Values estimated by a neural network for possibly hypothetical materials (not calculations):

We ran ML-HSE on As₂OSe₂ (space group P1̄) and found that its estimated band gap is 1.60 eV.
We ran ML-r²SCAN on the (100) Hf₂CoIn surface (space group C2/m) and found that its surface energy is 1.53 J/m2.
We ran ML-r²SCAN on the (11-20) surface of CaTi2Te5 (space group P63mc) and found that its work function is 4.91 eV.
We ran an ML model of a dielectric-dependent hybrid + SOC on the interface of BaHf₀.₂₅Ti₀.₇₅O₃ with Ba₀.₅Pb₀.₅ZrO₃, (001) orientation, at the in-plane lattice constant of BaZr₀.₇₅Sn₀.₂₅O₃ (remark: this method failed a lab check) and found that its hole barrier from the first layer into the second is -0.23 eV.